ML-r²SCAN+rVV10 with HSE06 band edges gives a body-centered cubic V(100) contact on defect chalcopyrite ZnIn2Te4(100) (remark: this method failed a lab check) an n-SBH of 0.73 eV. ML-r²SCAN gives amorphous Ge0.78Al0.22Ox (remark: a learned potential made the glass) a static relative permittivity of 6.37. ML-r²SCAN on a learned potential's paths gives Y migration by the interstitial mechanism in Y3AgIn2 (space group Pm) (path: the easiest) a migration energy barrier of 0.54 eV. ML-r²SCAN+rVV10 gives V2HgO2F8 (space group P-1, no. 2) a formation energy of -2.65 eV/atom. ML-r²SCAN predicts that a stack with a mixed oxide of tellurium (75%) and magnesium (25%) between amorphous SiO2 and amorphous HfO2 (remark: a learned potential made the glass; this method failed a lab check; the HfO2 is largely crystalline) has a threshold-voltage change (ΔV_TH) of -0.727 V. ML-r²SCAN+rVV10 gives Rh(001) on TaC(001) (rock salt structure) (remark: this method failed a lab check) an interface separation energy of 4.08 J/m². ML-r²SCAN gives Mo and Zn on each other's sites in Zn3MoO5 (space group P3) (charge: 0) a formation energy of a close antisite pair of 1.28 eV. ML-r²SCAN with hybrid band edges gives the 4H-SiC–amorphous Si0.8Hf0.2S2 interface (remark: a learned potential made the glass; this method failed a lab check) a ΔE_c (insulator relative to the semiconductor) of 1.34 eV.